Task: estimate the ML-r²SCAN+rVV10 result for the (11-20) surface of CuZrSbO5 (R3m).
Answer: surface formation energy 0.90 J m-2